Estimated by a model fitted to DFT

silicon, extra, interstitial Cu atom next to a Na atom at an interstitial site / surrogate HSE06 (remark: shallow levels aren't counted) / transition level for +2/+1 relative to the VBM: 0.63 eV
wurtzite GaN, 1NN complex of an interstitial Co atom with one C atom in place of a host Ga atom / ML-predicted HSE06 (remark: shallow levels aren't counted) / transition level above valence band (+2/+1): 2.69 eV
zinc-blende CdTe in F-43m, nearest-neighbour pair of the Li interstitial and a single Cd vacancy / estimated HSE06 (remark: shallow levels aren't counted) / ε(+1/-1) above the valence band maximum: 0.22 eV
monoclinic ZrO2 in P21/c, Fe replacing a Zr atom paired with a Mg atom occupying a Zr site / ML-predicted HSE06 (remark: shallow levels aren't counted) / 0/-1 level relative to the VBM: 1.22 eV